Estimated by a model fitted to DFT

Compound & Space group & Case & Functional & Remark & Result \\
\hline
ZnGaInO$_{4}$ & P2/m, monoclinic & In-site Be complexed with a Ga-on-In antisite defect, alloy in an ordered configuration & ML-predicted HSE06 hybrid DFT & - & complex binding energy (Be$_{In}^{•}$ + Ga$_{In}^{×}$ ⇌ (Be$_{In}$-Ga$_{In}$)$^{•}$, > 0 is attractive) 0.26 eV \\
ordered Hf$_{0.5}$Zr$_{0.5}$O$_{2}$ & Pc, monoclinic & Zr-site Ta complexed with Hf-site W, alloy in an ordered configuration & ML-predicted HSE06 hybrid DFT & - & complex binding energy (n-type limit, E$_{F}$ = E$_{c}$, > 0 is attractive) -0.62 eV \\
3C-SiC & F-43m, cubic & C-site As complexed with a vacancy on the C sublattice & ML-predicted HSE06 hybrid DFT & - & complex binding energy (As$_{C}^{•}$ + V$_{C}^{••}$ ⇌ (As$_{C}$-V$_{C}$)$^{•••}$, > 0 is attractive) -0.25 eV \\
Si & Fd-3m & Cr migration by the interstitial mechanism, diamond-cubic, charge +2 & ML-estimated r2SCAN meta-GGA & - & migration barrier 0.85 eV \\
diamond-cubic Ge & Fd-3m & interstitial Cl next to interstitial vanadium (V, which isn't a vacancy) & estimated HSE06 hybrid DFT & - & complex binding energy (Cl$_{i}^{×}$ + vanadium$_{i}^{•}$ ⇌ (Cl$_{i}$-vanadium$_{i}$)$^{•}$, > 0 is attractive) 0.92 eV \\
zinc-blende GaSb & - & Ga-site Zn complexed with a N interstitial defect & surrogate HSE06 hybrid DFT & shallow levels aren't counted & charge-state transition level (0/−2) referenced to the VBM 0.51 eV \\
Al$_{2}$O$_{3}$ & R-3c, rhombohedral & diffusion of interstitial W, corundum, q=+1 & ML-predicted r2SCAN meta-GGA & - & migration barrier 2.82 eV \\
wurtzite GaN & P6$_{3}$mc, hexagonal & Ga-site C complexed with a Li interstitial defect & ML-estimated HSE06 hybrid DFT & - & complex binding energy (C$_{Ga}^{•}$ + Li$_{i}^{•}$ + 2 e⁻ ⇌ (C$_{Ga}$-Li$_{i}$)$^{×}$, > 0 is attractive) 0.95 eV \\
HfO2 & Pca21 & Mg on Hf's site next to Re on Hf's site & estimated HSE06 hybrid DFT & - & complex binding energy (neutral defects, > 0 is attractive) 5.19 eV \\
SnO$_{2}$ & P4$_{2}$/mnm, tetragonal & diffusion of interstitial Pd, rutile, q=+1 & ML-predicted r2SCAN meta-GGA & - & migration barrier 0.28 eV \\
rutile (TiO$_{2}$) & - & Ti-site P complexed with a Na interstitial defect & estimated HSE06 hybrid DFT & - & complex binding energy (Fermi level at the host's own trapped hole's level, > 0 is attractive) 0.19 eV \\
rutile GeO$_{2}$ & P4$_{2}$/mnm, tetragonal & Co interstitial defect complexed with a F interstitial defect & estimated HSE06 hybrid DFT & - & complex binding energy (neutral defects, > 0 is attractive) 3.44 eV \\